Estimated by a model fitted to DFT

crystal, symmetry, case, functional, binding energy (positive if they attract) (Cr_i(+2) + Fe_i(+1) → Cr_i–Fe_i(+3)) [eV]
HfO2 (hafnium oxide), "Pca21, orthorhombic", Fe interstitial defect paired with a Cr interstitial defect, ML-HSE06, -0.09